# Surrogate-model predictions for possibly hypothetical materials (not first-principles results)

We ran ML-r2SCAN meta-GGA on Ni5AcSi3 (010) (space group Cmcm, no. 63) and found that its work function φ is 3.4 eV.

When monolayer WSSe (Se side down) on a TiS2 electrode is calculated with ML-r2SCAN+rVV10 with HSE06 band edges (remark: this method failed a lab check), the electron Schottky barrier is 2.0 eV.